- hexagonal Ge2Os3TaZr3 (P-62m), (10-10) face: ML-DFT (r2SCAN) surface energy 2.40 J m⁻²